Output of a DFT surrogate for known or invented materials (not calculations).

ML-LDA run on Ge3Se4 (space group C2/m) finished: shear modulus = 23.6 GPa
ML-r2SCAN+rVV10 run on K2Na2Te4Se5O5 (space group P-1) finished: shear modulus = 10.5 GPa
ML-r2SCAN run on Y3HfN4 (space group C2/m) finished: shear modulus = 148 GPa
ML-r2SCAN+rVV10 run on Ti3As2S (space group P63/mmc) finished: shear modulus = 83 GPa
ML-r2SCAN run on Fr3NaCd2F9 (space group P-3m1) finished: shear modulus = 24.3 GPa
ML-r2SCAN run on MnVPd4Be6 (space group P4/mmm) finished: shear modulus = 86 GPa
ML-r2SCAN run on CaZnSb2O4F2 (space group P-1) finished: shear modulus = 20.2 GPa
ML-r2SCAN+rVV10 run on ordered Te1.5Se1.5As (space group R-3m) finished: shear modulus = 21.7 GPa